Estimates, from a fitted model

compound | ML-estimated band gap [electron volts]
Fdd2 V2Te6Pb4O21 3.05
magnesium germanium arsenide 1.49
Mn2V4GeRu2S14 0.80
K2NiN2 1.06
C2/m AsS₃Tb₃ 1.34
Ge₂Sb₂Te₂.₉₅Se₂.₀₅ 0.62
LiAl₀.₆In₀.₄S₂ 4.03
Cu₂ZnSn₀.₀₉Ba₀.₉₁S₄ 1.93
CaTa2P2O11 4.23
EuY0.05La0.95CuS3 1.82
Sr₀.₉Ba₀.₁Cu₂O₂ 3.25
CsLaSe₃Zn 2.82
Ba₃Na₃P₇Si₃ 1.76
Mo2S3O 1.86
S₂Sc 1.80
ordered Sr₀.₅Ba₀.₅Te 3.28
Tm₀.₆₉Zn₁.₃₁O₃ 3.26
Ag₃ScSe₃ 0.86
B₈Ca₆Cd₆Ge₁₇O₅₈ 4.62
Y₃P₃H₉C₃NO₁₄ 6.24
As₀.₉₉P₀.₀₁OI 2.44
Ca₄KO₁₈Tb₉ 5.10
Pnma Sn₀.₉₉Na₀.₀₁S 1.14
AlMn₄O₈ 1.87
CuGe₄Tb₂Te₁₂ 0.54
Li₀.₄K₀.₆Ba₂GaSe₄ 2.67
CdTe₀.₅Se₀.₅ 1.44
Mg2S3Zn 4.31
Li3NiN2 1.23
PbI₀.₃₃Te₀.₂₂Se₀.₃₅S₀.₁ 0.63
Dy4Ti(SO)4 0.96
Pnma As₂O₈SrTe 4.12